ML estimates for known or invented materials (not calculations)

We ran ML-r²SCAN on a-In$_{0.61}$Si$_{0.2}$W$_{0.19}$O$_{1.885}$ (remark: a learned potential made the glass) and found that its static dielectric constant is 12.8.
When Gd2Zn2O5 in R-3m (temperature: 300) is calculated with ML-r²SCAN, the mean lattice thermal conductivity with one isotope of each element at 300 K by the Boltzmann equation in r2SCAN is 5.4 W/(m K).
We ran ML-r²SCAN on a (221)-oriented surface of Ta$_{5}$PdZn$_{2}$ in P-4m2 and found that its surface energy is 2.35 J/m2.
We ran ML-r²SCAN on a Ba$_{3}$V/a-Al$_{2}$O$_{3}$ stack, with 2 O/nm² at the interface (remark: a learned potential made the glass) and found that its unrelaxed work of separation is 2.51 J/m².